Neural-network predictions for materials that may not exist.

With ML-r²SCAN, we obtain for Ti4Ga5Al2 in P2/m, no. 10 a plasma frequency of 2.35 eV.

With ML-r2SCAN+rVV10, we obtain for a V(Ge)^0 center in Ga2Ge8Bi14TeS28 in C2/c, no. 15 (Ge-rich regime) an energy of formation of 0.53 eV.

Calculations on RbK2AgO2 in Pnnm, no. 58 (calculated at 300 K) with ML-r²SCAN yield a lattice thermal conductivity κ_pure of isotopically pure material of 1.42 W/(m·K).

With ML-r²SCAN, we obtain for Sc3Zr6Hg4B16 in C2/m, no. 12 an estimated band gap of 0.00 eV.

With ML-r2SCAN+rVV10, we obtain for amorphous C59Si27N14 at 3.019 g/cm³ (remark: a learned potential made the glass) a per-atom formation energy of 0.16 eV per atom.

With ML-r2SCAN+rVV10, we obtain for Ca(111) on top of Na2O(110) (remark: this method failed a lab check) a W_sep of 1.15 J m⁻².

With ML-r²SCAN, we obtain for S in Al at 800 K a grain-boundary segregation free energy ΔG_seg of -1.03 eV.

Calculations on a Zr3In contact on Si(111), with interfacial Sn with ML-r²SCAN yield a γ_int of -0.20 J m⁻².

With ML-PBEsol+SOC, we obtain for Te5SrSb3 in P63/mcm an intrinsic resistivity at 300 K of 130 μΩ cm.

Calculations on a VNi2Ga contact on ZnO(0001) with ML-r²SCAN yield a γ_int of 0.46 J m⁻².

Calculations on a Te(Mg) center in Sr3Mg3Te2O12 in Ia-3d, no. 230 with ML-HSE (remark: further charges may be stable) yield a donor level (0/+1) above E_v of 3.51 eV.

Calculations on Ba2NbSbO6 in P-4m2 with ML-r²SCAN yield an electronic contribution to the dielectric constant of 5.28.